ML estimates for materials that may not exist:

Within ML-r2SCAN, K2Rh2NpSe6 in C2/m is found to have an electron effective mass of 1.28 m0.

the La₀.₅Y₀.₅Al₀.₅Sc₀.₅O₃/Ba₀.₅Pb₀.₅Hf₀.₂₅Ge₀.₇₅O₃ heterojunction on a (001) CaHfO₃ substrate was studied in an ML model of a dielectric-dependent hybrid with spin–orbit coupling (remark: this method failed a lab check), where its conduction band offset (Ba₀.₅Pb₀.₅Hf₀.₂₅Ge₀.₇₅O₃ relative to La₀.₅Y₀.₅Al₀.₅Sc₀.₅O₃) equals -2.75 eV.